Crystal  Method  Remark  Result
tetragonal LiOH (001)/cubic BaS (100) heterostructure  ML-r²SCAN+rVV10 with HSE06 band edges  -  VBM of the film relative to the substrate -2.2 eV
amorphous 45.3SrO–20.7Al2O3–12.7Ta2O5–21.3SiO2 (mol%)  ML-r2SCAN meta-GGA  a learned potential made the glass  formation energy -3.2 eV per atom
BiOCl (001) covered by Al (111)  ML-r²SCAN+rVV10  this method failed a lab check  interface separation energy 0.3 J m⁻²
orthorhombic PbO (100) on top of trigonal SnSe2 (0001)  ML-r²SCAN+rVV10  this method failed a lab check  work of separation per unit area 0.3 J m⁻²